| crystal | symmetry | theory | remark | predicted bandgap energy [eV] |
|---|---|---|---|---|
| Tl$_3$ScSe$_3$ | P2$_1$/m | ML-HSE | - | 0.9 |
| CaVO$_3$F | P$\bar{4}$ | ML-HSE | - | 4.5 |
| MgNi2P | Pnma | ML-HSE | - | 0.0 |
| Sn$_3$Se$_2$Po$_6$ | R$\bar{3}$m | ML-HSE | - | 0.0 |
| YIn(AsO4)2 | I-4m2 | ML-HSE | - | 4.6 |
| CaZn7(O2)8 | R-3 | ML-HSE | - | 4.4 |
| NaWO(P$_2$O$_7$) | P2$_1$/c | ML-HSE | - | 2.8 |
| C$_{10}$H$_{10}$Cl$_{10}$Np$_3$N$_2$ | P$\bar{1}$ | ML-HSE | - | 2.4 |
| In$_2$SiTe | I$\bar{4}$2d | ML-HSE06+D3 | - | 1.1 |
| RbIn(TeO3)BrCl | P21/c | ML-HSE | - | 4.6 |
| Sr2InReO6 | P21/c | ML-HSE | - | 1.3 |
| Sn$_8$Sb$_9$S$_{14}$I$_2$Cl$_7$ | P2$_1$/m | ML-DD-r2SCANH with spin-orbit coupling | - | 1.9 |
| LaSnO3 | Pnma | ML-HSE | - | 1.8 |
| Li6Gd(BO3)3 | P21/c | ML-HSE | - | 6.6 |
| GeVO(PO$_4$) | Pna2$_1$ | ML-HSE | - | 2.8 |
| ThSiS4 | I41/amd | ML-HSE | - | 3.1 |
| Sr$_3$SnO | Imma | ML-HSE | - | 0.4 |
| NaZnGaF$_6$ | P$\bar{3}$1c | ML-HSE | - | 7.4 |
| Li2ZnGeSe2S2 | Pmn21 | ML-HSE | - | 3.0 |
| Cs$_2$NaScF$_6$ | Fm$\bar{3}$m | ML-HSE | - | 9.4 |
| C$_{13}$H$_{11}$N | Pc | ML-HSE | - | 3.7 |
| K$_4$CuV$_5$O$_{15}$Cl | P4 | ML-HSE | - | 3.3 |
| Rh$_6$InGe | P4/mmm | ML-HSE | - | 0.0 |
| Rb$_2$LiPS$_4$ | Fddd | ML-HSE | - | 3.8 |
| Cs$_2$SrO$_2$ | I4/mmm | ML-HSE | - | 3.0 |
| Ag$_2$ZnSnSeS$_3$ | P2$_1$ | ML-HSEsol | - | 1.5 |
| CsK$_{14}$RbAs$_{16}$S$_{32}$ | P$\bar{3}$m1 | ML-HSE | - | 2.5 |
| Er$_8$Mn$_3$Mo$_5$O$_{28}$ | C2 | ML-HSE | 4f levels left out | 1.4 |
| Cs4Rb8La4SeS11 | P-1 | ML-HSE | - | 3.2 |
| SrTh$_2$Te$_5$ | P2$_1$/c | ML-HSE | - | 1.3 |
| Ag4BiRhO6 | C2 | ML-HSE | - | 0.5 |
| Ti2RuIr2Ge2 | P21 | ML-HSE | - | 1.0 |